Rough figures, taken from calculations and perturbed at random

Q: What does approximate HSE06 give for vacancy-mediated N_S (V_S partner) with charge -1 in ZnS (zinc-blende) (remark: The lowest form's or the saddle's largest moves, in the smaller cell and then in HSE06, add up to over 0.8 Å, so HSE06's value is less sure)?
A: The migration barrier (in all three dimensions) is 3.58 eV.

Q: What does approximate HSE06 give for the Te_As-V_As pair in charge state +2 in zinc-blende AlAs (remark: The guest and the vacancy have formal charges of one sign, so they may repel, and be kept together only by the definition)?
A: The rate-limiting migration barrier (in all three dimensions) is 2.48 eV.

Q: What does approximate r2SCAN give for Ti_Pt + V_Pt complex in Pt (Fm-3m) (fcc) (remark: The lowest form has the vacancy as far from the guest as the definition allows, so they may repel, and be kept together only by the definition)?
A: The migration barrier (in all three dimensions) is 1.58 eV.